Estimated by a model fitted to DFT

When the LuN(100)/TaON(100) interface is calculated with estimated r2SCAN+rVV10, the work of separation is 1.5 J m⁻². We ran estimated r2SCAN+rVV10 on the YbHg(110)/HfH$_{2}$(101) interface and found that its work of separation is 1.9 J m⁻². We ran estimated r2SCAN+rVV10 on Fm-3m HoS(100) on Fm-3m VH2(111) and found that its work of separation is 1.3 J m⁻². We ran estimated r2SCAN+rVV10 on Cmcm NbB(111) on Fm-3m Au(111) and found that its work of separation is 3 J m⁻². We ran estimated r2SCAN+rVV10 on the VN(100)/ZrH$_{2}$(101) interface and found that its work of separation is 2.1 J m⁻². When the Co$_{2}$FeGa(100)/Ga(111) interface is calculated with estimated r2SCAN+rVV10, the work of separation is 3.3 J m⁻². We ran estimated r2SCAN+rVV10 on the W$_{2}$C(010)/Pt$_{2}$Ge(10$\bar{1}$0) interface and found that its work of separation is 4 J m⁻². We ran estimated r2SCAN+rVV10 on P6222 NbGe2(10-11) on Im-3m Li(100) and found that its work of separation is 2.2 J m⁻².